## NaSn4S8 in F-43m
ML-r2SCAN+rVV10 results
plasma frequency: 2.25 eV

## Sc4Pd2AgIn in R-3m
ML-r2SCAN results
plasma frequency: 4.34 eV

## NdMnAgGe2 in I-4m2
ML-r2SCAN results
plasma frequency: 3.33 eV

## Pd8Si2Sb in C2/m
ML-r2SCAN results
plasma frequency: 4.74 eV

## Mg2AgHg5 in Pbam
ML-r2SCAN results
plasma frequency: 7.12 eV

## Ca4Cu5Ag in C2/m
ML-r2SCAN results
plasma frequency: 4.41 eV

## Se2AgAu3Sn4 in P-4m2
ML-r2SCAN results
plasma frequency: 4.47 eV

## Sr5Bi4Y in P4/mmm
ML-r2SCAN results
plasma frequency: 1.76 eV